# Predictions of a model fitted to DFT for known or invented materials (not calculations)

Ta(110)/MgO(001) / ML-r2SCAN+rVV10 with HSE06 band edges / n-type Schottky barrier: 2.67 eV
cubic LiBr(100)/trigonal SrMg2Bi2(10-11) interface / ML-r2SCAN+rVV10 with HSE06 band edges / hole barrier from LiBr into SrMg2Bi2: -4.12 eV
amorphous Fe84P9B7 / ML-r2SCAN (remark: a learned potential made the glass; the modulus is about 15% above a fully relaxed glass's) / Young's modulus (Y): 150 GPa
amorphous As–Sb (71 at.% As and 29 at.% Sb) / ML-r2SCAN+D3 (remark: a learned potential made the glass) / predicted band gap excluding tail states: 1.17 eV
amorphous zirconium tungsten tantalum oxide (W/(Zr+W+Ta) = 0.31, Ta/(Zr+W+Ta) = 0.04) / ML-r2SCAN with HSE06's shift (remark: a learned potential made the glass; this method failed a lab check) / predicted Tauc gap: 4.20 eV
Y2Ni3PtP4 (space group P-4m2) / ML-r2SCAN / predicted band gap: 0.00 eV
orthorhombic GdAlO3(100)/hexagonal MnTe(11-20) interface / ML-r2SCAN+rVV10 with HSE06 band edges (remark: 4f levels left out) / hole barrier from GdAlO3 into MnTe: -3.77 eV
Ta0.5Si0.5O1.37N0.59 on top of GaN / ML-r2SCAN with hybrid band edges (remark: a learned potential made the glass; this method failed a lab check) / electron tunneling barrier: 1.38 eV
TmGa2Te3(010) (space group Immm) / ML-r2SCAN / vacuum work function: 4.40 eV
Ti4PdZn5 (space group P4/mmm) / ML-r2SCAN / G: 57 GPa
Ir(001)/NaF(110) / ML-r2SCAN+rVV10 with HSE06 band edges / n-type Schottky barrier: 3.98 eV
In2SbN (space group Pna21) / ML-r2SCAN / B0: 68 GPa